Estimated by a model fitted to DFT

Mo on Al's site next to interstitial Ni in θ-Al2O3 was studied in ML-predicted HSE06 (remark: shallow levels aren't counted), where its distance of the +4/+3 level below the conduction band equals 5.41 eV.

A Na_i interstitial beside interstitial Hf in monoclinic HfO2 was studied in ML-estimated HSE06 (remark: shallow levels aren't counted), where its +3/+2 thermodynamic level (from VBM) equals 4.35 eV.

Be migration by the interstitial mechanism in Sc2O3 (space group Ia-3) (bixbyite, charge +2) was studied in ML-estimated r2SCAN, where its rate-limiting migration barrier equals 1.91 eV.

S on O's site next to a vacancy of La in hexagonal La2O3 was studied in surrogate HSE06 (remark: shallow levels aren't counted), where its thermodynamic charge transition level (+5/+3) from the valence band equals 1.3 eV.

Within ML-r2SCAN, interstitial indium diffusion in CaF2 (space group Fm-3m) (fluorite-type, charge +1) is found to have a hopping barrier for long-range diffusion of 1.17 eV.

Within ML-HSE06, O occupying one As site directly beside the K_Ga substitutional defect in zinc-blende GaAs is found to have a binding energy of the -1 complex of 2.24 eV.

The nearest-neighbour configuration of O at an interstitial site and substitutional P on the In site in In0.5Ga0.5As, with In and Ga in alternate (001) planes (the real alloy is mostly random) was studied in surrogate HSE06 (remark: shallow levels aren't counted), where its +2/0 thermodynamic level (from VBM) equals 0.45 eV.

Ca_B–V_B pair, q = -4 in BN (space group F-43m) (zinc-blende) was studied in ML-estimated HSE06, where its long-range migration barrier equals 3.54 eV.

Ba interstitial carrying total charge +2 in SiGe (ordered zinc-blende) was studied in ML-predicted r2SCAN, where its diffusion barrier equals 1.54 eV.

Within estimated HSE06, a complex of copper substituting for gallium and potassium substituting for gallium in wurtzite GaN (remark: shallow levels aren't counted) is found to have a (-2/-3) level measured from the valence band maximum of 1.94 eV.

Na atom at an interstitial site in the +1 charge state in ZrO2 (space group P42/nmc) (tetragonal) was studied in ML-estimated r2SCAN, where its kinetic barrier to long-range diffusion equals 1.98 eV.

Within estimated HSE06, a complex of Fe occupying one Ce site and H at an interstitial site at nearest-neighbour separation in fluorite CeO2 is found to have a binding energy (positive if they attract) (between neutral defects) of 2.46 eV.

Within ML-predicted HSE06, Sc replacing a Cu atom beside Sb in place of one Cu atom in cuprite Cu2O is found to have an energy lowering upon pairing, Sb_Cu(0) + Sc_Cu(+1) → Sb_Cu–Sc_Cu(+1) of 0.39 eV.

Interstitial vanadium diffusion in bulk 2H-tungsten disulfide (space group P63/mmc) (1+ charge state) was studied in ML-HSE06 hybrid DFT, where its migration barrier equals 1.09 eV.

The 1NN complex of an extra Cu atom between lattice sites with the Si monovacancy in 4H-SiC (space group P63mc) was studied in ML-predicted HSE06, where its energy lowering upon pairing, v_Si(-1) + Cu_i(+1) → v_Si–Cu_i(0) equals 3 eV.

Within surrogate HSE06, a complex of interstitial Ge and interstitial Li in Ge-I (remark: shallow levels aren't counted) is found to have a transition level above valence band (+3/+1) of 0.05 eV.

Within estimated HSE06, Ti on Ga's site next to interstitial Ga in zinc-blende GaP (space group F-43m) is found to have a binding energy (positive if they attract) (Ti_Ga(+1) + Ga_i(+2) → Ti_Ga–Ga_i(+3)) of 0.3 eV.

Within estimated HSE06, Hf on the Si sublattice and the N vacancy side by side in beta-Si3N4 (space group P63/m) is found to have a binding energy (positive if they attract) (between neutral defects) of 1.78 eV.

The C_Hf substitutional defect immediately neighbouring F at an interstitial site in HfZrO4 (space group Pc) (an ordered alloy) was studied in estimated HSE06 (remark: shallow levels aren't counted), where its E(+2/+1) − E_VBM equals 0.8 eV.

Within ML-predicted HSE06, an extra K atom between lattice sites and the Cu_Si substitutional defect on neighbouring sites in α-quartz SiO2 is found to have a binding energy (positive if they attract) (between neutral defects) of 7.92 eV.

Selenium on the oxygen site next to zirconium in place of one lanthanum atom in rhombohedral LaAlO3 was studied in ML-HSE06 (remark: shallow levels aren't counted), where its ε(+5/+3) − E_V equals 0.6 eV.

Within ML-estimated HSE06, interstitial Sr atoms with charge +2 in diamond is found to have a kinetic barrier to long-range diffusion of 2.8 eV.

Interstitial Ga atoms in the +3 charge state in MoS2 (space group P63/mmc) (bulk 2H) was studied in surrogate r2SCAN, where its migration barrier equals 1.14 eV.

Within ML-HSE06, Cu on In's site next to Ta on In's site in bixbyite In2O3 (remark: shallow levels aren't counted) is found to have a transition level above valence band (+1/0) of 1.12 eV.